# Neural-network predictions for known or invented materials (not simulated directly)

Calculations on LiSrPuSe₃ [Cmcm, No. 63] with ML-r²SCAN+rVV10 yield a hole effective mass mp* of 1.67 m0.